Machine-learning estimates, not calculations

Pm-3m SrMg(110) on R3m BaTiO3(11-20)
functional: ML-r2SCAN+rVV10
remark: this method failed a lab check: work of separation
work of separation: 1.9 J/m²

Pbcn W2C(010) on Fm-3m Ag(111)
functional: ML-r2SCAN+rVV10
work of separation: 2.9 J/m²

rock-salt NbN (100)/SrMg (110) interface
functional: ML-r2SCAN+rVV10
work of separation: 1.5 J/m²

CuAu (101)/TaN (10-10) (P-62m) interface
functional: ML-r2SCAN+rVV10
work of separation: 2.9 J/m²

W₂C (101)/PtCoO₂ (01-12) interface
functional: ML-r2SCAN+rVV10
work of separation: 3.3 J/m²

Cs₂PtCl₆ (110)/BaSnO₃ (110) interface
functional: ML-r2SCAN+rVV10
work of separation: 0.3 J/m²

Ta (110)/Pb₂O₃ (100) interface
functional: ML-r2SCAN+rVV10
remark: this method failed a lab check: work of separation
work of separation: 3.7 J/m²

YPt₃ (110)/SrZnO₂ (001) interface
functional: ML-r2SCAN+rVV10
remark: this method failed a lab check: work of separation
work of separation: 2.2 J/m²

PtSi (011)/FePd (101) interface
functional: ML-r2SCAN+rVV10
work of separation: 2.9 J/m²

Na (111)/Ni₂In₃ (10-10) interface
functional: ML-r2SCAN+rVV10
work of separation: 1.4 J/m²

Aem2 Ta3S2(010) on Pm-3m PaIr3(100)
functional: ML-r2SCAN+rVV10
work of separation: 1.7 J/m²

Cmce LaOS(110) on P-3m1 Pr2O2Se(0001)
functional: ML-r2SCAN+rVV10
work of separation: 0.9 J/m²

FePt (001)/Pr₂O₂Se (0001) interface
functional: ML-r2SCAN+rVV10
remark: this method failed a lab check: work of separation
work of separation: 2 J/m²

Fm-3m Pb(110) on P42/mnm MgH2(100)
functional: ML-r2SCAN+rVV10
remark: this method failed a lab check: work of separation
work of separation: 0.3 J/m²

Fm-3m YSb(100) on Cmcm ScGe(111)
functional: ML-r2SCAN+rVV10
work of separation: 1.3 J/m²

TiPtGe (110)/InP (110) interface
functional: ML-r2SCAN+rVV10
work of separation: 2.5 J/m²

PdSi (011)/NbPd₃ (112) interface
functional: ML-r2SCAN+rVV10
work of separation: 3.2 J/m²

Hf₃AlN (001)/MgI₂ (0001) interface
functional: ML-r2SCAN+rVV10
remark: this method failed a lab check: work of separation
work of separation: 0.5 J/m²

Zr₃Te (101)/TaBO₄ (100) interface
functional: ML-r2SCAN+rVV10
remark: this method failed a lab check: work of separation
work of separation: 1.8 J/m²

ScPd₃ (110)/LaS (100) interface
functional: ML-r2SCAN+rVV10
work of separation: 2.3 J/m²

FeP₂ (010)/Si₂N₂O (110) interface
functional: ML-r2SCAN+rVV10
work of separation: 2.2 J/m²

Ti₃SiC₂ (0001)/Cu₃Au (111) interface
functional: ML-r2SCAN+rVV10
work of separation: 4.1 J/m²

NbPd₃ (112)/BeS (110) interface
functional: ML-r2SCAN+rVV10
remark: this method failed a lab check: work of separation
work of separation: 1.5 J/m²

A15 W (100)/HfB₁₂ (110) interface
functional: ML-r2SCAN+rVV10
work of separation: 6.1 J/m²

KLaTe₂ (11-20)/Sr₂ZnN₂ (001) interface
functional: ML-r2SCAN+rVV10
work of separation: 0.6 J/m²

Cu₂O (111)/GeF₂ (101) interface
functional: ML-r2SCAN+rVV10
work of separation: 0.8 J/m²

Co₂MnSi (110)/TaAs (103) interface
functional: ML-r2SCAN+rVV10
work of separation: 2.7 J/m²

Al (110)/GeSb₂Te₄ (0001) interface
functional: ML-r2SCAN+rVV10
remark: this method failed a lab check: work of separation
work of separation: 0.6 J/m²

Cs₂GeF₆ (110)/PbF₄ (001) interface
functional: ML-r2SCAN+rVV10
work of separation: 0.3 J/m²

cubic C (110)/Cu₂CdSiTe₄ (110) interface
functional: ML-r2SCAN+rVV10
work of separation: 1.7 J/m²

Zn (0001) on top of rock salt-type NbN (001)
functional: ML-r2SCAN+rVV10
remark: this method has passed no lab check, and failed one on pairs that react
work of separation: 1.3 J/m²

Pnma MoGe2(101) on Im-3m Na(110)
functional: ML-r2SCAN+rVV10
work of separation: 1.4 J/m²